junction between InGaAs (In content 25%) and InAlP (In content 25%) on a (001) GaAs substrate by ML-HSE06 + SOC (remark: this method failed a lab check) => valence band offset Ev(first layer) − Ev(second layer) 0.93 eV